Machine-learned estimates follow: all values approximate what the named method would give, and none is a calculation or measurement. Some random noise has been added.

The Eb (energy cost of separating the pair) for neutral pair from neutral constituents for a S-for-Ge substitution adjacent to an Y-for-Si substitution in zinc-blende Si0.5Ge0.5 (ordered mixed crystal), according to estimated HSE06, is about 2.8 eV.
The binding energy Eb (neutral defects, positive if bound) obtained with estimated HSE06 for a substitutional yttrium impurity next to a substitutional tantalum impurity in elemental silicon is 3.90 eV.
Here the binding energy of the complex (neutral defects, > 0 is attractive) for H on Ge's site next to interstitial Hf in zinc-blende SiGe (F-43m, an ordered alloy) is given by estimated HSE06 as 3.1 eV.
Estimated HSE06 predicts the binding energy of the complex (positive means attraction) for neutral defects for a substitutional Ca atom paired with B at an interstitial site in diamond cubic silicon (Fd$\bar{3}$m, no. 227) to be 3.4 eV.
